Estimated by a model fitted to DFT

estimated r2SCAN+rVV10 run on Pa-3 ZnSe2(110)/P6_3/mmc SrCuAs(10-10) junction finished: interface separation energy = 1.39 J/m²
estimated r2SCAN+rVV10 run on P6_3/mmc Ru(0001)/C2/c ZnSiO3(100) junction (remark: this method failed a lab check: work of separation) finished: interface separation energy = 1.38 J/m²
estimated r2SCAN+rVV10 run on Pm-3m TbHg(110)/C2/m CuAl(10-1) junction finished: interface separation energy = 2.27 J/m²
estimated r2SCAN+rVV10 run on Cmcm NbB(111)/Pm-3m VIr3(110) junction finished: interface separation energy = 6.55 J/m²
estimated r2SCAN+rVV10 run on I4/mmm Pt2Si(101)/Cmcm TiSi2(001) junction finished: interface separation energy = 2.9 J/m²
estimated r2SCAN+rVV10 run on P4_2/mnm Ti2N(110)/P-3m1 Zr5Te6(11-20) junction finished: interface separation energy = 2.48 J/m²
estimated r2SCAN+rVV10 run on Fm-3m HfB12(110)/Pm-3m BaSnO3(110) junction (remark: this method failed a lab check: work of separation) finished: interface separation energy = 3.29 J/m²
estimated r2SCAN+rVV10 run on Ibam V6Si5(010)/Immm Li2PdO2(001) junction (remark: this method failed a lab check: work of separation) finished: interface separation energy = 1.68 J/m²
estimated r2SCAN+rVV10 run on P6_3/mmc Zn(0001)/Cmcm InBr(010) junction (remark: this method failed a lab check: work of separation) finished: interface separation energy = 0.51 J/m²
estimated r2SCAN+rVV10 run on Cmcm NbB(010)/P6_3/mmc NiSb(10-10) junction finished: interface separation energy = 2.93 J/m²
estimated r2SCAN+rVV10 run on Fm-3m ZrN(100)/R-3m NaRhO2(0001) junction (remark: this method failed a lab check: work of separation) finished: interface separation energy = 0.52 J/m²
estimated r2SCAN+rVV10 run on Cmcm SrSn(010)/P4/nmm TaMoN(001) junction finished: interface separation energy = 0.96 J/m²
estimated r2SCAN+rVV10 run on P6/mmm ThNi2(10-11)/I4_1md TaP(103) junction finished: interface separation energy = 3.11 J/m²
estimated r2SCAN+rVV10 run on P-42_1c Pd4S(001)/Fd-3m MgSc2S4(110) junction (remark: this method failed a lab check: work of separation) finished: interface separation energy = 1.82 J/m²
estimated r2SCAN+rVV10 run on F-43m InP(100)/I4/m Ba2CaWO6(110) junction finished: interface separation energy = 1.3 J/m²
estimated r2SCAN+rVV10 run on I4/mcm CoSn2(100) on I4/m Ti4O5(100) finished: interface separation energy = 1.77 J/m²